{"formula": "BaCa9Si2Pd2Au", "sg": "P63/mmc, no. 194", "xc": "ML-r2SCAN", "reflectance at 650 nm [%]": 50.6}